Neither calculated nor measured, every value below is a machine-learned model's estimate of what the named method would find. Some random noise has been added.

The table lists the estimated r2SCAN bulk-to-interface segregation energy for ZrGe on Si(111) with Fe at an interstitial site at the interface (remark: an idealized interface) as -2.15 eV.
Estimated best-site segregation energy (interface minus semiconductor interior) for the Zr3In/Si(001) interface with one C atom in an interstitial position (remark: an idealized interface) (estimated r2SCAN): -3.2 eV.
Checked the estimated r2SCAN interface segregation energy (lowest-energy interface site minus semiconductor bulk site) for the HfNi2Si2/Si(001) interface with an interstitial Au atom (remark: an idealized interface) and got -2.06 eV.
Density functional theory with estimated r2SCAN puts the minimum segregation energy (interface minus semiconductor interior, at the most favourable site) for the Zr interstitial sitting between the amorphous Y0.8Al0.2O1.5 film and the Si(001) surface (remark: an idealized interface; a learned potential made the glass) at -2.92 eV.
Estimated r2SCAN puts the best-site segregation energy (interface minus semiconductor interior) for Zn at a site normally held by Si at the interface of PdSi on Si(110) (remark: an idealized interface) at -2.2 eV.
In the estimated r2SCAN description of Ti at an interstitial site sitting between the NbCr2 (relaxed from COD 1524739) film and the Si(001) surface (remark: an idealized interface), the segregation energy (negative when the best interface site is more stable than a site inside the semiconductor) is -2.2 eV.
For the Pd2As/Si(001) interface with a single Ta interstitial (remark: an idealized interface), we find the estimated r2SCAN segregation energy to be -2.12 eV.
Applied to the Cl_i defect at the boundary between SiGe(110) and a film of NiSi2 (remark: an idealized interface), estimated r2SCAN gives the best-site segregation energy as -0.9 eV.
For Ge substituting for Si located at the Si(001)/amorphous Y2O3 boundary (remark: an idealized interface; a learned potential made the glass), the best-site segregation energy (interface minus semiconductor interior) expected from estimated r2SCAN is about 0.1 eV.
Our estimated r2SCAN estimate of the segregation energy (minimum dopant energy over interface sites minus its energy within the semiconductor) for the YZn3/Si(110) heterointerface hosting Bi substituting for Si (remark: an idealized interface) is -1.2 eV.
